# A fitted model's guesses for known or invented materials

## GaAlAs2 [P-4m2], Al and Ga on each other's sites, charge: 0
ML-r2SCAN results
formation energy of a pair of neighbouring anti-site defects: -0.02 eV

## LuAsS3 [P2_1/m]
ML-r2SCAN+D4 results
r2SCAN-BTE orientationally averaged lattice thermal conductivity at 300 K in the isotopically pure limit: 4.3 W/m·K